ML-r²SCAN+rVV10 gives amorphous SiAlHfYON (12.7 at.% Si, 12 at.% Al, 7.9 at.% Hf, 4.9 at.% Y, 55.1 at.% O and 7.5 at.% N) (remark: a learned potential made the glass) a ρ of 4.7 g cm⁻³. ML-r²SCAN with HSE06 band edges predicts that a Nd atom occupying a Sn lattice site in tetragonal Ta2FePtSn2 (I-42d, #122) (at the chemical potential limit most favorable to the defect) (remark: further charges may be stable) has a defect formation energy at mid-gap of 3.3 eV. ML-PBEsol gives Co5Al3 (Cmmm) a formation energy per atom of -0.4 eV/atom. ML-HSE06 predicts that Sr2BeSbP (I4122) has an estimated Eg of 1.0 eV. ML-r2SCAN predicts that Hf6Ti2NbN6 (P-4) has an estimated Eg of 0.0 eV. an ML model of a dielectric-dependent hybrid with spin–orbit coupling gives the β-Ga1.75Al0.25O3/β-Ga2O3 interface on a (010) β-In2O3 substrate (remark: this method failed a lab check) a conduction band discontinuity ΔEc (positive if higher in the second layer) of -0.2 eV. ML-r2SCAN predicts that Sc9Al3Ga14Ni11 (Cmcm) has a shear elastic modulus of 67 GPa. ML-r²SCAN and r²SCAN+rVV10 predicts that Sr3Li4Mg2AgAs5 (I-42d) has an εs of 17. ML-G0W0 with spin-orbit coupling predicts that Ba4In8AsP7 (P3m1) has an estimated Eg of 0.8 eV. ML-r²SCAN+rVV10 predicts that TlYS2 (R-3m) has an average lattice thermal conductivity κL at room temperature without isotope scattering (Boltzmann transport equation, r2SCAN) of 2.1 W/(m K). ML-r²SCAN+rVV10 with HSE06 band edges predicts that V_P in ordered Ba0.25Sr0.75Al1.5In0.5P2 (P1) (in the growth that favours it most) (remark: further charges may be stable) has a defect formation energy at mid-gap of 1.8 eV. ML-r²SCAN with HSE06 band edges predicts that In_Ti in ordered Zr0.5Ti0.5O2 (P2/c) (remark: further charges may be stable) has a (+/0) donor level above the valence band of 0.5 eV.